These calculated values have been blurred a little, so none is exact

## alpha-quartz GeO2, first-neighbour pair formed by the N_O substitutional defect and substitutional N on the O site
approximate HSE06 results
binding energy (positive if they attract) (N_O(0) + N_O(+1) → N_O–N_O(+1)): 2.64 eV

## beta-Ga2O3 in C2/m, Li_Ga-N_O complex
approximate HSE06 results
complex binding energy with E_F at the conduction band's bottom: -1.34 eV

## α-quartz SiO2, hafnium replacing a silicon atom paired with an extra, interstitial oxygen atom
approximate HSE06 results
binding energy with pair and constituents neutral: 0.33 eV

## monoclinic HfO2 in P21/c, N_O substitutional defect adjacent to Ca occupying one Hf site
approximate HSE06 results
remark: the host may rearrange around Ca_Hf(0)
charge-neutral pair binding energy: 2.81 eV

## α-Al2O3, H_i defect and a single F atom replacing O side by side
approximate HSE06 results
fixed-charge binding energy (q = -2): 0.68 eV

## 4H-SiC in P63mc, Ge on the Si site beside a C_Si substitution
approximate HSE06 results
energy lowering upon pairing, C_Si(0) + Ge_Si(0) → C_Si–Ge_Si(0): 0.12 eV

## cubic Y2O3, Ca_Y-V_O complex
approximate HSE06 results
binding energy (positive if they attract) (Ca_Y(-1) + v_O(+1) → Ca_Y–v_O(0)): 0.81 eV

## cubic BN, one O atom in place of a host N atom as a nearest neighbour of one Si atom in place of a host B atom
approximate HSE06 results
charge-neutral pair binding energy: 2.19 eV

## ZB GaAs, interstitial Li directly beside the V_Ga defect
approximate HSE06 results
remark: the atom fills the vacancy; v_Ga can rearrange into a lower defect
binding energy with pair and constituents neutral: 2.07 eV

## 2H-WSe2 in P63/mmc, nearest-neighbor pair of a Se vacancy and a N atom occupying a Se site
approximate HSE06 results
binding energy of the complex formed via N_Se(0) + v_Se(0) + h⁺ → N_Se–v_Se(+1): 1.23 eV

## wurtzite GaN, single Ca atom replacing Ga paired with one Sn atom in place of a host Ga atom at nearest-neighbour distance
approximate HSE06 results
neutral-state association energy: 3.35 eV

## CaF2 in Fm-3m, La_Ca-O_F complex
approximate HSE06 results
pair binding energy for a Fermi level at mid-gap: 1.03 eV

## crystalline InGaZnO4, with Ga and Zn ordered in rows, nearest-neighbor pair of the Zn vacancy and Al replacing a Ga atom
approximate HSE06 results
remark: Al_Ga–v_Zn can rearrange into a lower defect
fixed-charge binding energy (q = -2): 0.18 eV

## diamond cubic Si in Fd-3m, N on Si's site next to interstitial C
approximate HSE06 results
binding energy of the pair in charge state -1: 2.99 eV

## rutile SnO2, F on O's site next to In on Sn's site
approximate HSE06 results
complex binding energy with E_F at mid-gap: 0.79 eV

## wurtzite AlN, nearest-neighbour configuration of a single B atom replacing Al and substitutional Si on the Al site
approximate HSE06 results
binding energy (attraction positive) for B_Al(0) + Si_Al(+1) + e⁻ → B_Al–Si_Al(0): 0.8 eV

## β-Si3N4, Hf occupying one Si site next to Hf occupying one Si site
approximate HSE06 results
remark: some electrons of Hf_Si–Hf_Si(-3) may be the host's own; some electrons of Hf_Si(-2) may be the host's own
binding energy (attraction positive) for Hf_Si(-2) + Hf_Si(-1) → Hf_Si–Hf_Si(-3): -0.13 eV

## rutile TiO2 in P42/mnm, vacancy left by a missing Ti atom in the first coordination shell of a vacancy on the O sublattice
approximate HSE06 results
remark: sensitive to the host's soft mode; the host may rearrange around v_O–v_Ti(+1); the host may rearrange around v_Ti(-1)
binding energy (positive if they attract) (v_O(+2) + v_Ti(-1) → v_O–v_Ti(+1)): 1.46 eV

## monoclinic ZrO2, complex of F on the O site and Nb substituting for Zr
approximate HSE06 results
binding energy, neutral complex from neutral partners: 0.87 eV

## bixbyite Sc2O3, vacancy on the Sc sublattice next to a single N atom replacing O
approximate HSE06 results
equilibrium binding energy at mid-gap: 0.39 eV

## bixbyite In2O3, Zn on In's site next to a vacancy of In
approximate HSE06 results
remark: Zn_In–v_In(-4) may not be converged
binding energy for E_F pinned at the conduction band's bottom: -1.33 eV

## diamond, O substituting for C next to a S atom occupying a C site
approximate HSE06 results
remark: O_C–S_C(0) has rearranged away from the named sites
charge-neutral pair binding energy: 6.11 eV

## zinc-blende InP, nearest-neighbour pair of the Mg-on-In substitution and Mg at a site normally held by In
approximate HSE06 results
binding energy (positive if they attract) (Mg_In(-1) + Mg_In(-1) → Mg_In–Mg_In(-2)): -0.4 eV

## zinc-blende AlAs, complex of Be replacing an Al atom and C substituting for As
approximate HSE06 results
remark: Be_Al–C_As(0) may not be converged
pair binding energy for a Fermi level at the valence band's top: -0.07 eV